We used a machine-learned model to estimate what the named method would give for every value below; these are not calculations or measurements. Some random noise has been added.

Within surrogate r2SCAN+rVV10, the relaxed adhesion energy (work per area to split the interface, minimized over which surface keeps the impurity) for Rh(111) in contact with rock salt-type VN(001) across an interface containing H impurities at 3.3e14 cm⁻² (remark: this method has passed no lab check, and failed one on pairs that react) comes to 2.14 J/m².
Based on surrogate r2SCAN, the work of adhesion (energy per area to part the interface into relaxed surfaces, leaving the impurity where the energy is lower) for Nb(110) in contact with CuAl2-type Ta2B(101) across an interface containing Zr at a coverage of 1/4 ML (remark: not checked against measurements) is estimated at 3.0 J/m².
Surrogate r2SCAN puts the interfacial work of separation for Na(110) on Ru-ended caesium chloride-type RuSi(111) with F at an areal density of 12.3 nm^-2 where the two meet (remark: not checked against measurements) at 1.0 J/m².
The relaxed work of adhesion that surrogate r2SCAN+rVV10 assigns to Nb(110) on PtCoO2(01-12) (delafossite structure) with H at an areal density of 2.2 nm^-2 where the two meet (remark: this method has passed no lab check, and failed one on pairs that react) is about 3.79 J/m².
Q: What is the surrogate r2SCAN relaxed adhesion energy (work per area to split the interface, minimized over which surface keeps the impurity) for Pt(001) in contact with Sr-ended SrHfO3(101) (orthorhombic perovskite structure) across an interface containing Ti impurities at 1.2e15 cm⁻² (remark: not checked against measurements)? A: 1.5 J/m².
For reference, the surrogate r2SCAN relaxed adhesion energy (work per area to split the interface, minimized over which surface keeps the impurity) for CeO2(111) (fluorite structure) coated with Co(0001), with an amount of F equivalent to 2/3 ML at the boundary (remark: not checked against measurements) is 1.0 J/m².
